* amorphous As71Sr23Tc6 oxynitride with 30% N: ML-r²SCAN (remark: a learned potential made the glass) predicted bandgap with tail states 2.3 eV
* a-Si0.83Al0.17O1.018N0.598: ML-HSE (remark: a learned potential made the glass) predicted bandgap with tail states 4.7 eV
* amorphous 24.2Al2O3-44.7TiO2-31.1SiO2 (mol%): ML-r²SCAN (remark: a learned potential made the glass) predicted bandgap with tail states 3.0 eV
* amorphous Al61Y21La13Si5 oxide: ML-HSE (remark: a learned potential made the glass) predicted bandgap with tail states 5.3 eV
* amorphous 35.8Al2O3-54SiO2-10.2Sc2O3 (mol%): ML-r²SCAN (remark: a learned potential made the glass) predicted bandgap with tail states 4.3 eV
* amorphous 90.1SiO2·9.9Ta2O5: ML-HSE (remark: a learned potential made the glass) predicted bandgap with tail states 5.6 eV
* amorphous 89.2SiO2·3.8Y2O3·3.8La2O3·3.2TiO2: ML-HSE (remark: a learned potential made the glass) predicted bandgap with tail states 5.4 eV
* a-Ge30Sb11S59: ML-HSE (remark: a learned potential made the glass) predicted bandgap energy with band tails omitted 2.5 eV
* amorphous 40.5Al2O3-41.2MgO-12.2La2O3-6.1SiO2 (mol%): ML-r²SCAN (remark: a learned potential made the glass) predicted bandgap with tail states 4.0 eV
* a-Ge10As34Sb17S39: ML-HSE (remark: a learned potential made the glass) predicted bandgap energy with band tails omitted 2.0 eV
* amorphous Al64Si36 oxynitride with 34% N: ML-r²SCAN (remark: a learned potential made the glass) predicted bandgap with tail states 3.3 eV
* a-Ga6Si24As45Se25: ML-HSE (remark: a learned potential made the glass) predicted bandgap energy with band tails omitted 2.0 eV
* a-Ge21Sb7Te54Se18: ML-HSE (remark: a learned potential made the glass) predicted bandgap energy with band tails omitted 1.4 eV
* a-Ga11Ge37P36Se16: ML-r2SCAN+D3 (remark: a learned potential made the glass) predicted bandgap energy with band tails omitted 1.5 eV
* amorphous As13Se87: ML-HSE (remark: a learned potential made the glass) predicted bandgap energy with band tails omitted 2.2 eV
* amorphous 76Ga2O3·24Ta2O5: ML-r²SCAN (remark: a learned potential made the glass) predicted bandgap with tail states 3.6 eV
* amorphous 49.2SiO2-39.1MgO-6.1Sc2O3-5.6Y2O3 (mol%): ML-r²SCAN (remark: a learned potential made the glass) predicted bandgap with tail states 4.4 eV
* amorphous As49Ge18S33: ML-HSE (remark: a learned potential made the glass) predicted bandgap energy with band tails omitted 2.0 eV
* amorphous As oxynitride with 17% N: ML-HSE (remark: a learned potential made the glass) predicted bandgap with tail states 3.5 eV
* a-Ge37Sb15S48: ML-HSE (remark: a learned potential made the glass) predicted bandgap energy with band tails omitted 1.9 eV
* amorphous Si48Mo29Sr14Al9 oxide: ML-HSE (remark: a learned potential made the glass) predicted bandgap with tail states 4.4 eV
* a-Si0.4Y0.37Al0.23O0.886N0.543: ML-HSE (remark: a learned potential made the glass) predicted bandgap with tail states 4.2 eV
* a-As13Te11S76: ML-r2SCAN+D3 (remark: a learned potential made the glass) predicted bandgap energy with band tails omitted 1.8 eV
* a-Si7As25Sb68: ML-r2SCAN+D3 (remark: a learned potential made the glass) predicted bandgap energy with band tails omitted 1.1 eV
* amorphous Ge87Ti7Mg6 oxide: ML-HSE (remark: a learned potential made the glass) predicted bandgap with tail states 4.7 eV
* a-Ge15Sb15Te70: ML-r2SCAN+D3 (remark: a learned potential made the glass) predicted bandgap energy with band tails omitted 0.9 eV
* amorphous 37.6La2O3-25.7Al2O3-20.2Ta2O5-16.5SiO2 (mol%): ML-r²SCAN (remark: a learned potential made the glass) predicted bandgap with tail states 4.2 eV
* a-Si0.7Sc0.22Sr0.08O1.143N0.445: ML-HSE (remark: a learned potential made the glass) predicted bandgap with tail states 4.4 eV
* a-Sb40S60: ML-HSE (remark: a learned potential made the glass) predicted bandgap energy with band tails omitted 2.3 eV
* amorphous Si76Be24 oxide: ML-HSE (remark: a learned potential made the glass) predicted bandgap with tail states 6.1 eV
* a-Al0.78Ge0.22O0.839N0.514: ML-HSE (remark: a learned potential made the glass) predicted bandgap with tail states 3.7 eV
* a-Ge0.76Sc0.24O1.391N0.326: ML-HSE (remark: a learned potential made the glass) predicted bandgap with tail states 3.9 eV